ML estimates:

Formula, Symmetry, Method, Electron effective mass [electron masses]
Ga2MgO10SiTaZr, "P63, hexagonal", ML-DFT-r2SCAN, 3.8
LaN2NbS, "P4mm, tetragonal", ML-DFT-r2SCAN, 0.41
CoF6Mg2, "P42/mnm, tetragonal", ML-r2SCAN+U, 46
NaAgZrS3, Cmcm, ML-DFT-r2SCAN, 0.91
Ba3ThRu2O9, P63/mmc, ML-DFT-r2SCAN, 7.2
Ca8O16Sr, "P2/c, monoclinic", ML-r2SCAN+U, 1.43
Sr2SeS, R3m, ML-r2SCAN+rVV10, 0.48
C10Na10Li2O8S2, P21/c, ML-r2SCAN+rVV10, 1.92